Learned estimates of DFT results (not first-principles results)

When the Be3Zr/HfO2 interface is calculated with ML-r²SCAN (remark: a learned potential made the glass), the unrelaxed work of separation is 3.4 J m-2. We ran ML-GGA-PBEsol on Mg3(AsO4)2 (Immm, orthorhombic) and found that its B_0 is 103 GPa.